crystal  space group  method  intrinsic resistivity at 300 K [micro-ohm cm]
SmSiZn$_2$  Cmcm  ML-r2SCAN  28.0
NbZrSi  Pnma  ML-r2SCAN  35.5
Fe$_4$Mn$_2$YSi$_4$B  P$\bar{4}$m2  ML-PBEsol  78
V3Ir  Pm-3n  ML-r2SCAN  19.0
NiRuSc$_2$  Fm$\bar{3}$m  ML-r2SCAN  6.8
Au$_2$Ag$_9$La$_3$  Immm  ML-r2SCAN  42.4
Y$_2$Si$_3$C$_2$  Cmmm  ML-r2SCAN  30.9
Zr2Ti3S2  C2/m  ML-r2SCAN  82
Mo$_3$B$_2$  P4/mbm  ML-r2SCAN  20.5
BaLaThTe3  P3m1  ML-PBEsol + SOC  55
TiFe3  R3m  ML-r2SCAN  26.5
Ti$_9$Mg$_3$Y$_3$La  P6$_3$/mmc  ML-r2SCAN  178
InLa$_3$Ge  Fmm2  ML-PBEsol  167
LaMgGePd2  P4/nmm  ML-r2SCAN  45.8
Nb4Ti2Zn5  Ibam  ML-r2SCAN  80
VSb$_4$RuC$_4$F$_6$  P31m  ML-PBEsol + SOC  58
SrLa2Bi2  P4/mbm  ML-PBEsol + SOC  110
Cs$_4$AsO$_3$  R$\bar{3}$m  ML-r2SCAN  91
Ag$_2$RuLa$_8$N  P$\bar{1}$  ML-r2SCAN  199
Ru$_2$SrB$_2$  I4/mmm  ML-r2SCAN  31.5
IrGa$_4$Al$_6$Sc$_5$Mg$_4$  I4/m  ML-r2SCAN  43.5
CuNi$_{23}$Co$_8$  P4/mmm  ML-r2SCAN  3.20
Ir$_5$CoCd$_2$  P3m1  ML-PBEsol  25.2
Mg$_7$Ga  P$\bar{4}$3m  ML-r2SCAN  9.0
Al$_3$NiNb$_2$  P6$_3$/mmc  ML-r2SCAN  25.8
SnNi$_2$P  Pnma  ML-r2SCAN  20.5
CuCo$_7$  Amm2  ML-PBEsol + SOC  3.80
Ni$_8$Cu$_{12}$Zn$_4$Y$_9$  P6$_3$/mmc  ML-r2SCAN  58
Tl$_2$Cr$_3$S$_2$  R$\bar{3}$m  ML-PBEsol + SOC  108
Ca2RuPtN  I4mm  ML-r2SCAN  11.8
Rh$_2$TaY$_6$  Immm  ML-r2SCAN  195
NiTh$_3$LaSbTe  R3m  ML-PBEsol + SOC  82